# Values estimated by a neural network for materials that may not exist

With ML-r²SCAN, we obtain for BaO3Te (space group No. 11) an E_coh with spin-orbit coupling of 4.55 eV per atom.